Learned estimates of DFT results

Within ML-DFT (r2SCAN), Rb2TiF6 [P-3m1] is found to have an energy separation ΔE to the next valence band of 0.001 eV.